Surrogate-model predictions

Os (10-10) [P63/mmc] on a BaO (100) [Fm-3m] substrate
functional: surrogate r2SCAN+rVV10
remark: this method failed a lab check: work of separation
separation work: 1.37 J m-2

V (110) [Im-3m] on a PdS (101) [P42/m] substrate
functional: surrogate r2SCAN+rVV10
remark: this method failed a lab check: work of separation
separation work: 3.76 J m-2

RuB2 (110) [Pmmn] on a Ca3BiN (110) [Pm-3m] substrate
functional: surrogate r2SCAN+rVV10
remark: this method failed a lab check: work of separation
separation work: 1.41 J m-2

P21/m Ir4Si5(100) on Pnma SrGd2O4(100)
functional: surrogate r2SCAN+rVV10
remark: this method failed a lab check: work of separation
separation work: 1.52 J m-2